These calculated values have been blurred a little, so none is exact

formula, symmetry, system, theory, remark, result
monoclinic HfO2, -, empty O lattice site and Ba substituting for Hf side by side, approximate HSE06, the host may rearrange around Ba_Hf(0), E_B (neutral) 7.17 eV
4H-SiC, -, complex of gallium in place of one silicon atom and a hydrogen interstitial, approximate HSE06, -, pair binding energy (Ga_Si(-1) + H_i(+1) → Ga_Si–H_i(0)) 0.86 eV
wurtzite GaN, -, C_Ga-In_Ga pair, approximate HSE06, -, pair binding energy at total charge 0 -0.38 eV
"Hf0.5Zr0.5O2 in hafnia's polar orthorhombic form, with Hf and Zr in alternate (001) planes", -, complex of a C_O substitution and F replacing an O atom, approximate HSE06, -, binding energy (positive if they attract) (C_O(-2) + F_O(-1) → C_O–F_O(-3)) 0.02 eV
rutile SnO2, -, nearest-neighbor pair of niobium replacing a tin atom and a N_O substitution, approximate HSE06, N_O–Nb_Sn(+6) may not be converged; the host may rearrange around N_O–Nb_Sn(+6); N_O(+5) can rearrange into a lower defect; N_O(+5) may not be converged; the host may rearrange around N_O(+5), stabilization energy of the pair in N_O(+5) + Nb_Sn(+1) → N_O–Nb_Sn(+6) -0.66 eV
zinc-blende AlAs, F-43m, complex of substitutional Si on the Al site and a vacant As site at nearest-neighbour separation, approximate HSE06, Si_Al–v_As can rearrange into a lower defect, complex binding energy for total charge +2 -0.06 eV
rock-salt MgO, -, one Li atom in place of a host Mg atom paired with one Al atom in place of a host Mg atom at nearest-neighbour distance, approximate HSE06, -, binding energy for Al_Mg(+1) + Li_Mg(-1) → Al_Mg–Li_Mg(0) 0.56 eV
Si2N2O, Cmc21, nearest-neighbour pair of C occupying one N site and a vacant N site, approximate HSE06, C_N–v_N can rearrange into a lower defect; v_N can rearrange into a lower defect, binding energy (positive if they attract) (Fermi level at the conduction band's bottom) -1.36 eV